Estimated by a model fitted to DFT

{"compound": "ferroelectric orthorhombic HfO2", "system": "Al_Hf-Lu_Hf pair", "method": "estimated HSE06", "binding energy (positive if they attract) (Al_Hf(-1) + Lu_Hf(-1) → Al_Hf–Lu_Hf(-2)) [eV]": -0.04}
{"compound": "sphalerite ZnSe", "system": "single C atom replacing Se next to N at an interstitial site", "method": "ML-predicted HSE06", "defect-pair binding energy for C_Se(-1) + N_i(0) → C_Se–N_i(-1) [eV]": 1.8}